Rough figures, taken from calculations and perturbed at random.

Density functional theory with approximate HSE06 hybrid DFT puts the energy of an interstitial at the interface relative to the main interface site for the GaAs/Ge(110) interface containing Cu interstitials (1.46×10¹⁴ atoms/cm²) (remark: another sort of site lies lower) at 0.0 eV.
In this work, the energy difference ΔE for Si-site substitution in the first Si atomic layer, measured from the main interface site for Pb replacing Ge or Si at the interface between Si$_{0.5}$Ge$_{0.5}$ and the Si(111) substrate (1.95×10¹⁴ atoms/cm²) (remark: the alloy is an ordered stand-in) at the approximate HSE06 hybrid DFT level is about 0.00 eV.
Approximate r2SCAN meta-GGA puts the energy difference ΔE for Si-site substitution in the first Si atomic layer, measured from the main interface site for the Ge/Si(110) heterostructure with an interfacial Ge or Si atom replaced by Sn (1.59×10¹⁴ atoms/cm²) at -0.04 eV.
Evaluating the impurity energy on the Al sublattice in the first atomic plane of Al$_{0.5}$Ga$_{0.5}$As, referenced to the principal interfacial site for a substitutional Sn impurity (Al or Ga site) at the Al$_{0.5}$Ga$_{0.5}$As/GaAs(001) interface (1.56×10¹⁴ atoms/cm²) with approximate r2SCAN meta-GGA gives 0.06 eV.
With exchange and correlation described by approximate r2SCAN meta-GGA, the substitutional impurity energy on the nitrogen site in the sixth atomic plane of GaN, referenced to the principal interface site for antimony substituted for nitrogen at the interface of In$_{0.25}$Ga$_{0.75}$N grown on GaN(0001) (2.85×10¹⁴ atoms/cm²) is 0.59 eV.
Modelling an interfacial B impurity occupying the Al, Ga or In site in the In$_{0.5}$Al$_{0.5}$P-on-In$_{0.5}$Ga$_{0.5}$P(001) heterostructure (1.55×10¹⁴ atoms/cm²) with approximate HSE06 hybrid DFT, one finds that the energy difference ΔE (Al site in the bulk-like region of In$_{0.5}$Al$_{0.5}$P minus main interfacial site) is 0.09 eV.
The energy difference ΔE (Ga site in the bulk-like region of GaAs minus main interfacial site) for a substitutional Zn impurity (Al or Ga site) at the AlAs/GaAs(001) interface (1.56×10¹⁴ atoms/cm²), according to approximate HSE06 hybrid DFT, is about -0.1 eV.
Within the approximate HSE06 hybrid DFT approximation, the energy change on moving from the main interface site to an interstitial site in the bulk of germanium for the Si$_{0.5}$Ge$_{0.5}$/Ge(001) interface containing Na interstitials (1.55×10¹⁴ atoms/cm²) (remark: the alloy is an ordered stand-in) takes the value about 0.07 eV.
Evaluating the energy difference ΔE (Si site in the bulk-like region of Si$_{0.5}$Ge$_{0.5}$ minus main interfacial site) for Bi in place of Ge or Si at the interface of Si0.5Ge0.5 on Si(111) (1.95×10¹⁴ per cm²) (remark: the alloy is an ordered stand-in) with approximate r2SCAN meta-GGA gives about 0.14 eV.
For the energy difference ΔE (N site in the bulk-like region of GaN minus main interfacial site) of C in place of N at the interface of AlN on GaN(0001) (2.85×10¹⁴ per cm²), approximate r2SCAN meta-GGA yields 0.05 eV.
The entry for Mg substituting for Si at the interface between GaP and the Si(001) substrate (1.69×10¹⁴ atoms/cm²) records the approximate r2SCAN meta-GGA substitutional impurity energy in the third atomic plane of silicon, referenced to the principal interface site as about 1.39 eV.
Approximate r2SCAN meta-GGA | a substitutional B impurity (Al or Ga site) at the Al$_{0.25}$Ga$_{0.75}$N/GaN(0001) interface (2.85×10¹⁴ atoms/cm²) | energy at the Al site in the second atomic layer of Al$_{0.25}$Ga$_{0.75}$N relative to the main interface site | 0.0 eV
